# A fitted model's guesses for real and hypothetical materials (not first-principles results)

Calculations on the interface between Ta3Sn and 3C-SiC (100) with ML-r2SCAN with HSE06 band edges (remark: this method failed a lab check) yield an electron barrier of 0.38 eV.

Calculations on MgTe2 (100) with a Zr (0001) overlayer with ML-r2SCAN+rVV10 (remark: this method failed a lab check) yield a work of separation of 2.44 J/m².

Calculations on amorphous Si87Mg7La6 oxide with ML-r²SCAN (remark: a learned potential made the glass) yield a formation energy of -2.96 eV/atom.

With ML-r2SCAN with HSE06 band edges, we obtain for F on O's site in Na2TeO3 [P21/c] (remark: further charges may be stable) a transition level above valence band (0/-1) of 3.08 eV.

With ML-r²SCAN, we obtain for Sr in an hcp Co matrix (T = 450 K) a free energy of segregation to grain boundaries of -1.88 eV.

With ML-r²SCAN, we obtain for a (-212)-oriented Sr2MnGe3(PO4)6 surface [#2] a surface energy of 0.76 J/m².

With ML-r²SCAN, we obtain for the neutral Vac_Sb defect in OsAlSb [#64] (Sb-rich conditions) a formation energy of 2.47 eV.

With ML-r²SCAN, we obtain for In2P3N7 [#42] a bulk modulus of 144 GPa.

Calculations on AsPPd2Rh2 [Amm2] with ML-r²SCAN yield a formation energy of -0.53 eV per atom.

Calculations on HfIrZn11 [#12] with ML-r²SCAN yield a phonon-limited resistivity at 300 K of 26.6 μΩ cm.

With ML-r²SCAN, we obtain for CdAlBiTe [#160] an electronic permittivity by r2SCAN of 11.7.

With ML-r²SCAN, we obtain for glassy Si0.94B0.06O1.313N0.438 (remark: a learned potential made the glass) a static dielectric constant of 4.72.